Estimated by a model fitted to DFT

Within ML-estimated r2SCAN+rVV10, Cmcm TiSi2(010) on P4/nmm SrTiN2(001) (remark: this method failed a lab check: work of separation) is found to have a work of separation of 1.12 J/m².
I-4 Zr3Te(110) on Pnma SrZnO2(001) was studied in ML-estimated r2SCAN+rVV10 (remark: this method failed a lab check: work of separation), where its work of separation equals 3.04 J/m².
Within ML-estimated r2SCAN+rVV10, orthorhombic IrGe (001) on top of orthorhombic Cu3Sn (100) is found to have a work of separation of 2.45 J/m².
Within ML-estimated r2SCAN+rVV10, P6/mmm SrPd5(10-10) on P-3m1 Ho2O2Se(0001) (remark: this method failed a lab check: work of separation) is found to have a work of separation of 1.28 J/m².
Within ML-estimated r2SCAN+rVV10, hexagonal AuSn (0001) on top of hexagonal Ru7B3 (0001) is found to have a work of separation of 3.36 J/m².
Within ML-estimated r2SCAN+rVV10, rhombohedral NiS (10-11) on top of hexagonal Zr (10-10) is found to have a work of separation of 4.3 J/m².
Within ML-estimated r2SCAN+rVV10, Fd-3m SrPd2(110) on P4/mmm TiAl(101) is found to have a work of separation of 2.92 J/m².
Within ML-estimated r2SCAN+rVV10, hexagonal YSi2 (11-20) on top of cubic ZrRu (110) is found to have a work of separation of 2.97 J/m².
cubic ZrB12 (100) on top of cubic ScSe (100) was studied in ML-estimated r2SCAN+rVV10, where its work of separation equals 2.16 J/m².
Within ML-estimated r2SCAN+rVV10, tetragonal V8N (100) on top of cubic DyNiSb (100) (remark: this method failed a lab check: work of separation) is found to have a work of separation of 3.31 J/m².
Within ML-estimated r2SCAN+rVV10, Pbam Ru5Si3(110) on Pm-3m NiAl(110) is found to have a work of separation of 4.12 J/m².
Within ML-estimated r2SCAN+rVV10, TaN (11-20) [P-6m2] on top of cubic Nb3Sn (110) is found to have a work of separation of 4.29 J/m².
Within ML-estimated r2SCAN+rVV10, hexagonal TiB2 (10-12) on top of cubic Mo3Si (100) is found to have a work of separation of 4.41 J/m².
I4/m Nb5Te4(100) on P-3m1 Ge2As2Te5(0001) was studied in ML-estimated r2SCAN+rVV10 (remark: this method failed a lab check: work of separation), where its work of separation equals 0.19 J/m².
Within ML-estimated r2SCAN+rVV10, hexagonal Tl (10-11) on top of cubic MgPd (110) is found to have a work of separation of 1.48 J/m².
Within ML-estimated r2SCAN+rVV10, cubic Ni (111) on top of tetragonal NbP (103) is found to have a work of separation of 3.69 J/m².
Within ML-estimated r2SCAN+rVV10, Ti2N (101) (anti-rutile type) covered by Mo (110) (remark: this method has passed no lab check, and failed one on pairs that react) is found to have a work of separation of 3.79 J/m².
WSi2 (101) (molybdenum disilicide type) covered by Cu (111) was studied in ML-estimated r2SCAN+rVV10 (remark: this method has passed no lab check, and failed one on pairs that react), where its work of separation equals 3.38 J/m².
Ti-terminated Ti5Si3 (10−11) (Mn5Si3 type) covered by In (101) was studied in ML-estimated r2SCAN+rVV10 (remark: this method has passed no lab check, and failed one on pairs that react), where its work of separation equals 2.44 J/m².
Within ML-estimated r2SCAN+rVV10, cubic NbFeSb (110) on top of orthorhombic ScAlN2 (010) [wurtzite (10-10)] is found to have a work of separation of 2.09 J/m².
hexagonal NbSe2 (0001) on top of tetragonal InBi (001) was studied in ML-estimated r2SCAN+rVV10, where its work of separation equals 0.41 J/m².
Within ML-estimated r2SCAN+rVV10, Pnnm CrB4(101) on Cmcm YGe3(010) is found to have a work of separation of 3.09 J/m².
Within ML-estimated r2SCAN+rVV10, cubic InTe (111) on top of trigonal Sc2C (0001) is found to have a work of separation of 2.47 J/m².
rhombohedral Bi (01-12) on top of cubic Au (100) was studied in ML-estimated r2SCAN+rVV10, where its work of separation equals 1.6 J/m².